Estimated by a model fitted to DFT

zinc-blende GaP (space group F-43m), Cl on P's site next to Sn on Ga's site
functional: estimated HSE06 hybrid DFT
binding energy (positive if they attract) (Cl_P(0) + Sn_Ga(+1) + 2 e⁻ → Cl_P–Sn_Ga(-1)): 0.73 eV

bixbyite In2O3 (space group Ia-3, #206), strontium–carbon complex (Sr_{In}–C_{O})
functional: ML-estimated HSE06 hybrid DFT
binding energy (positive if they attract) (between neutral defects): 3.08 eV

diamond-cubic Si (space group Fd-3m, #227), diffusion of the C_{Si}-V_{Si} complex, 1+ charge state
functional: ML-estimated r2SCAN meta-GGA
migration barrier: 2.77 eV

rhombohedral LaAlO3 (space group R-3c, #167), titanium–sulfur complex (Ti_{La}–S_{O})
functional: ML-HSE06 hybrid DFT
remark: shallow levels aren't counted
transition level above valence band (+5/+3): 1.19 eV

alpha-quartz SiO2 (space group P3221, #154), scandium–cadmium complex (Sc_{Si}–Cd_{Si})
functional: surrogate HSE06 hybrid DFT
binding energy (positive if they attract) (Cd_Si(0) + Sc_Si(-1) → Cd_Si–Sc_Si(-1)): 1.08 eV

beta-Ga2O3, chromium–calcium complex (Cr_{i}–Ca_{Ga})
functional: ML-predicted HSE06 hybrid DFT
remark: shallow levels aren't counted
transition level above valence band (+3/+2): 0.22 eV

A-La2O3, oxygen–boron complex (O_{i}–B_{La})
functional: ML-predicted HSE06 hybrid DFT
remark: shallow levels aren't counted
transition level above valence band (+1/0): 1.21 eV

fluorite-type NiSi2 (space group Fm-3m, #225), diffusion of the Cu_{Si}-V_{Si} complex
functional: ML-r2SCAN meta-GGA
migration barrier: 1.76 eV

tetragonal ZrO2 (space group P42/nmc, #137), Co_{i} migration, 1+ charge state
functional: ML-predicted r2SCAN meta-GGA
migration barrier: 1.91 eV

tetragonal SrTiO3 (space group I4/mcm), Y on Ti's site next to a vacancy of O
functional: ML-HSE06 hybrid DFT
binding energy (positive if they attract) (Y_Ti(-1) + v_O(+2) → Y_Ti–v_O(+1)): -0.13 eV

monoclinic HfO2 (space group P21/c, #14), manganese–scandium complex (Mn_{i}–Sc_{Hf})
functional: ML-estimated HSE06 hybrid DFT
remark: shallow levels aren't counted
transition level above valence band (0/-1): 3.75 eV

β-Si3N4, vacancy–lanthanum complex (V_{N}–La_{Si})
functional: ML-estimated HSE06 hybrid DFT
remark: shallow levels aren't counted
transition level above valence band (+2/0): 1.34 eV

2H-MoS2, hafnium–copper complex (Hf_{Mo}–Cu_{Mo})
functional: ML-estimated HSE06 hybrid DFT
remark: shallow levels aren't counted
transition level above valence band (-1/-2): 0.62 eV

hexagonal GaN, beryllium–vacancy complex (Be_{i}–V_{N})
functional: ML-predicted HSE06 hybrid DFT
remark: shallow levels aren't counted
transition level above valence band (+3/+1): 1.56 eV

wurtzite AlN (space group P63mc), C on N's site next to Si on N's site
functional: surrogate HSE06 hybrid DFT
binding energy (positive if they attract) (between neutral defects): 2.13 eV

Ag (space group Fm-3m), He migration by the interstitial mechanism, fcc
functional: surrogate r2SCAN meta-GGA
migration barrier: 0.14 eV

anatase (titania), F in an interstitial position next to a K-for-Ti substitution
functional: surrogate HSE06 hybrid DFT
binding energy (positive if they attract) (between neutral defects): 1.41 eV

zinc blende InP (space group F-43m, #216), diffusion of the K_{In}-V_{In} complex, 5- charge state
functional: ML-estimated r2SCAN meta-GGA
migration barrier: 2.14 eV

bixbyite Sc2O3, scandium–carbon complex (Sc_{O}–C_{O})
functional: ML-estimated HSE06 hybrid DFT
binding energy (positive if they attract) (C_O(-2) + Sc_O(+3) → C_O–Sc_O(+1)): 4.04 eV

zircon (ZrSiO4), pair made of a vanadium interstitial defect and a nitrogen interstitial defect
functional: ML-predicted HSE06 hybrid DFT
remark: shallow levels aren't counted
transition level above valence band (+4/+3): 1.04 eV

rutile GeO2 (space group P42/mnm, #136), scandium–boron complex (Sc_{Ge}–B_{Ge})
functional: estimated HSE06 hybrid DFT
remark: shallow levels aren't counted
transition level above valence band (0/-1): 1.03 eV

4H-SiC, chromium–vacancy complex (Cr_{i}–V_{C})
functional: ML-predicted HSE06 hybrid DFT
binding energy (positive if they attract) (v_C(0) + Cr_i(0) → v_C–Cr_i(0)): 3.79 eV

C (space group Fd-3m, #227), chromium–germanium complex (Cr_{i}–Ge_{C})
functional: ML-estimated HSE06 hybrid DFT
binding energy (positive if they attract) (Ge_C(0) + Cr_i(0) → Ge_C–Cr_i(0)): 0.86 eV

tetragonal SnO, fluorine–phosphorus complex (F_{i}–P_{Sn})
functional: ML-estimated HSE06 hybrid DFT
binding energy (positive if they attract) (between neutral defects): 1.05 eV

zircon-type HfSiO4 (space group I41/amd, #141), Fe_{i} migration, 2+ charge state
functional: ML-predicted HSE06 hybrid DFT
migration barrier: 0.52 eV

cuprite (Cu2O), germanium–fluorine complex (Ge_{Cu}–F_{O})
functional: ML-HSE06 hybrid DFT
binding energy (positive if they attract) (between neutral defects): 1.73 eV

HfZrO4 (space group Pc, #7), tantalum–indium complex (Ta_{Zr}–In_{Hf}), atomically ordered alloy
functional: ML-HSE06 hybrid DFT
remark: shallow levels aren't counted
transition level above valence band (-1/-2): 5.26 eV

fluorite CeO2, zinc–lutetium complex (Zn_{Ce}–Lu_{Ce})
functional: ML-estimated HSE06 hybrid DFT
remark: shallow levels aren't counted
transition level below conduction band (0/-1): 2.54 eV

diamond-cubic Ge (space group Fd-3m, #227), zinc–indium complex (Zn_{Ge}–In_{Ge})
functional: ML-HSE06 hybrid DFT
remark: shallow levels aren't counted
transition level above valence band (-1/-2): 0.33 eV

zinc-blende CdTe (space group F-43m), P on Te's site next to Zn on Cd's site
functional: estimated HSE06 hybrid DFT
binding energy (positive if they attract) (P_Te(-1) + Zn_Cd(0) → P_Te–Zn_Cd(-1)): 0.04 eV

sapphire (Al2O3), manganese–silicon complex (Mn_{i}–Si_{Al})
functional: ML-estimated HSE06 hybrid DFT
remark: shallow levels aren't counted
transition level below conduction band (-2/-3): 0.16 eV

InGaZnO4 (space group P2/m), Lu on Ga's site next to interstitial Mn, an ordered alloy
functional: ML-HSE06 hybrid DFT
binding energy (positive if they attract) (Lu_Ga(0) + Mn_i(+1) → Lu_Ga–Mn_i(+1)): 0.24 eV